Estimates, from a fitted model

# ML-estimated transverse sound velocity [m/s]; ML-estimated formation enthalpy [eV/at.]; ML-estimated bulk modulus [gigapascals]; ML-estimated volume per atom [Å³]; ML-estimated melting point [kelvin]
Fe2SnN, 2616 -0.15 130 12.62 1300
K2NaCuAs2, 1952 -0.47 23 27.7 880
Ti2AlC0.6N0.4, 5432 -0.9 150 13.47 2300
BeFe2O4, 4386 -2.1 190 9.59 1700
BaGe7P10, 2918 -0.23 48 21.8 1200
Ti0.62Hf0.38B2, 6015 -1.1 250 9.05 3500
ZrPt2, 2049 -1.0 200 17.01 2200